A fitted model's guesses for known or invented materials

With ML-r2SCAN+rVV10, we obtain for the HoTl(110)/monoclinic BiVO₄(110) interface (remark: this method failed a lab check) a work of separation of 2.59 J/m2.